Machine-learning estimates, not calculations

Hf₂Si(001) (I4/mcm) on a PdS(100) (P4₂/m) substrate by ML-r2SCAN+rVV10 (remark: this method failed a lab check: work of separation) → work of separation 4.5 J/m²
P43212 Cu2S(101) on I4/mmm SnF4(001) by ML-r2SCAN+rVV10 → work of separation 0.4 J/m²